| Formula | Symmetry | System | Method | Remark | Result |
|---|---|---|---|---|---|
| crystalline TlTiN2 electrode on amorphous ZrO2, with 7 interfacial O atoms per nm² | - | - | ML-r2SCAN meta-GGA | a learned potential made the glass | ideal work of separation with unrelaxed surfaces 3.3 J m-2 |
| Pm-3n Mo3Ga(100) on P4/nmm BiOI(001) | - | - | ML-r2SCAN+rVV10 with HSE06 band edges | this method failed a lab check | n-type Schottky barrier -0.5 eV |
| orthorhombic SrLaSbS4(010) surface | #62 | - | ML-r2SCAN+rVV10 | - | E_surf 0.6 J m-2 |
| HgZnS2 | Cm | Hg on Zn's site, in the growth that favours it most | ML-r2SCAN+rVV10 with HSE06 band edges | further charges may be stable | defect formation energy with E_F halfway between the VBM and CBM 0.1 eV |
| monoclinic Mg3AgBi(102) surface | #11 | - | ML-RPBE | - | ΔE_N (RPBE) 0.0 eV |
| Mo2N/ZnO (0001) interface | - | - | ML-r2SCAN with HSE06 band edges | this method failed a lab check | n-type Schottky barrier -0.2 eV |
| amorphous Fe54Zr46 oxynitride with 38% N | - | - | ML-r2SCAN with HSE06's shift | a learned potential made the glass; this method failed a lab check | estimated Tauc optical gap 3.1 eV |
| Bi2Se3 (0001)/GaAs (100) | - | - | ML-r2SCAN+rVV10 | this method failed a lab check | work of separation (WoS) 0.4 J m-2 |
| Ag3Cu3Sb2S8 | P1 | Cu vacancy | an ML model of the study of a defect (r2SCAN, against HSE06's band edges) | further charges may be stable | mid-gap defect formation energy in the most favourable chemical-potential limit 0.4 eV |
| bilayer HgPSe3 | - | - | ML-r2SCAN+rVV10 | this method failed a lab check | reversible work of separation per unit interface area 0.27 J m-2 |
| orthorhombic Hf2O(NbO4)2 | #64 | neutral hafnium-site vacancy (VHf), Hf-rich growth conditions | ML-r2SCAN meta-GGA | - | E_f 15.7 eV |
| solid solution of iodine in copper at a temperature of 400 K | - | - | ML-r2SCAN meta-GGA | - | segregation free energy at grain boundaries (ΔF_seg) -1.3 eV |
| triclinic Mg15ZnCd8Te8Se16(010) surface | #1 | - | ML-r2SCAN meta-GGA | - | E_surf 0.4 J m-2 |
| orthorhombic La2AlGe3 | #44 | - | ML-r2SCAN meta-GGA | - | electrical resistivity at 300 K 44 μΩ·cm |
| cubic La3PdBi5(310) surface | #221 | - | ML-r2SCAN+rVV10 | - | workfunction 3.8 eV |
| MnPt4 | R-3m | Pt and Mn on each other's sites, charge: 0 | ML-r2SCAN meta-GGA | - | antisite pair formation energy (nearby sites) 0.3 eV |